Estimates, from a fitted model

# ML-estimated bandgap [eV]
Cu₃PTe₄ | 0.74
Li₂SN₂O₅ | 4.70
Mn₀.₇₈Co₀.₂₂O | 3.20
Eu₀.₇Sr₀.₃Se | 2.23
Al₁.₆InGa₀.₄P₃ | 2.38
Fe₄SiO₈ | 2.47
Cs₂PtSe₈ | 1.47
LiSi0.96Pb0.04B6 | 2.16
HoCr₀.₈Si₀.₂O₃ | 3.42
Na₂CdSiS₄ | 3.31
CrCuOP | 0.90
MgAs₂ | 1.58
Ba2ScGaS5 | 2.87
Cs2SnGeCl6 | 2.77
LiTi₀.₉₆Hf₀.₀₄Cu₃Se₄ | 1.86
Rb₂TaAgSe₄ | 2.26